Rough figures, taken from calculations and perturbed at random.

At the approximate DFT-r2SCAN level, the migration barrier (in all three dimensions) for Vac_Ta-mediated Ga_Ta diffusion in rock salt TaC (remark: The lowest form has the vacancy as far from the guest as the definition allows, so they may repel, and be kept together only by the definition) is 4.6 eV.
For a system consisting of diffusion of interstitial O in Al1 As1 (2- charge state), the approximate DFT-r2SCAN migration barrier (in all three dimensions) is about 2.44 eV.
The value we adopt for the approximate DFT-HSE06 migration barrier (along [0 1 1]) of diffusion of interstitial N in Si (1+ charge state) (remark: The lowest form's or the saddle's largest moves, in the smaller cell and then in HSE06, add up to over 0.8 Å, so HSE06's value is less sure) is 1.65 eV.
The table lists the approximate DFT-r2SCAN migration barrier (in all three dimensions) for Vac_Si-mediated In_Si diffusion in Si (1- charge state) (remark: In r2SCAN, at the lowest form, the triplet lies only +0.02 eV from the closed shell before it relaxes, and it has a path only in the smaller cell) as 2.2 eV.
If you need the migration barrier (in all three dimensions) for diffusion of interstitial In in 3C-SiC (3+ charge state), approximate DFT-HSE06 gives 3.5 eV.
Going by approximate DFT-HSE06, the migration barrier (in all three dimensions) for diffusion of interstitial Br in Al1 As1 (1+ charge state) should be 1.22 eV.
